Estimated by a model fitted to DFT

monoclinic HfO2 (P21/c), Lu on Hf's site next to interstitial Co | estimated HSE06 | binding energy Eb (positive means attraction) for EF = Ev + Eg/2 0.61 eV